# Values estimated by a neural network for materials that may not exist

Crystal, Space group, Case, Functional, Remark, Result
Mn₃Ti/SiO₂ interface, -, -, ML-r2SCAN meta-GGA, a learned potential made the glass, work of adhesion Wad for rigid separation 2.28 J m-2
CrPd3, P63/mmc, "Pd migration by the vacancy mechanism, path: the easiest", ML-r2SCAN on a learned potential's paths, -, migration barrier 0.99 eV
Pm-3m ZrRh₃ (100)/P4/nmm BiOF (001) interface, -, -, ML-r2SCAN+rVV10 with HSE06 band edges, this method failed a lab check, n-type barrier height 0.72 eV
Ba₄Nd₄Zn₃PtO₁₅, "P6₃mc, no. 186", -, ML-r2SCAN meta-GGA, -, "lattice contribution to the thermal conductivity at 300 K (directional average, single isotope per element, r2SCAN + BTE) 1.55 W/m-K"
Ni₃Sn₄/c-BN (110) Schottky contact, -, -, ML-r2SCAN with HSE06 band edges, this method failed a lab check, n-type barrier height 2.46 eV
Fe₅Si₃/Ge (111) Schottky contact, -, -, ML-r2SCAN with HSE06 band edges, this method failed a lab check, n-type barrier height 0.59 eV
C₄H₆CuO₅, "Pmn2₁, no. 31", -, ML-r2SCAN+rVV10, -, "lattice contribution to the thermal conductivity at 300 K (directional average, single isotope per element, r2SCAN + BTE) 1.78 W/m-K"
monolayer MoSSe (S side down) on IrTe2, -, -, ML-r2SCAN+rVV10 with HSE06 band edges, this method failed a lab check, n-type barrier height 0.57 eV
MoTe₂ monolayer channel with a Nd₀.₆Si₀.₄O₁.₇ dielectric, -, -, "ML-r2SCAN with hybrid band edges, after melting in r2SCAN", this method failed a lab check; 4f levels left out, electron injection barrier 2.72 eV
LaGaO3, Pm-3m, (110) surface, an ML model of the study of adsorption in HSE06+D4 (starting from r2SCAN's structures), -, ΔE_ads(CO) at the HSE06-D4 level -0.56 eV
a-(La₂O₃)₀.₃₇₆(SiO₂)₀.₅₁₁(Ta₂O₅)₀.₀₄₃(TiO₂)₀.₀₇₁, -, -, ML-HSE06 hybrid DFT, a learned potential made the glass, predicted bandgap energy with band tails included 5.23 eV
Lu₆Ti₄O₁₇, "P2/c, no. 13", "Cl_O, in the growth limit that most favours this defect", ML-r2SCAN with HSE06 band edges, further charges may be stable, formation energy for EF in the middle of the band gap 0.62 eV
interface of Si₁₋ₓGeₓ (x = 0.84375) with Si₀.₆₈₇₅Ge₀.₁₈₇₅Sn₀.₁₂₅ on Si(001), -, -, ML-HSE06 + spin-orbit coupling, this method failed a lab check, conduction band offset of the second layer with respect to the first layer -0.28 eV
NbNiRuCu, "P3m1, no. 156", -, ML-r2SCAN meta-GGA, -, rigidity modulus 74 GPa
Rb₃NaBaW₃O₁₂, "Ia-3, no. 206", -, ML-r2SCAN meta-GGA, without LO-TO splitting, maximum zone-center phonon frequency (no LO-TO splitting) 951 cm-1
Ti8C3N4, C2/m, (111) surface, ML-r2SCAN meta-GGA, -, workfunction 3.28 eV